Surrogate-model predictions

m-HfO2, Ni_Hf substitutional defect adjacent to N substituting for O by surrogate HSE06 (remark: shallow levels aren't counted) → ε(-1/-3) above the valence band maximum 2.65 eV